# Properties predicted by machine learning

La3Ag4Zn2 (Amm2) by ML-DFT-r2SCAN => localised surface plasmon Q factor (−ε1/ε2) for 633 nm light 0.6
Y5ScAu6 (Im-3m) by ML-DFT-r2SCAN => localised surface plasmon Q factor (−ε1/ε2) for 633 nm light 0.7
orthorhombic MoSi3Ti (#63) by ML-DFT-r2SCAN => localised surface plasmon Q factor (−ε1/ε2) for 633 nm light 0.0
Y2BaPt3Ga4 (P-4m2) by ML-DFT-r2SCAN => localised surface plasmon Q factor (−ε1/ε2) for 633 nm light 0.5
Rh2PtCu (R3m) by ML-DFT-r2SCAN => localised surface plasmon Q factor (−ε1/ε2) for 633 nm light 1.0
monoclinic AgAu6Ba2In (#12) by ML-DFT-r2SCAN => localised surface plasmon Q factor (−ε1/ε2) for 633 nm light 0.5
cubic Co3Ni9Ru4 (#225) by ML-DFT-r2SCAN => localised surface plasmon Q factor (−ε1/ε2) for 633 nm light 0.5
hexagonal Au6La3TaZn27 (#187) by ML-DFT-r2SCAN => localised surface plasmon Q factor (−ε1/ε2) for 633 nm light 0.3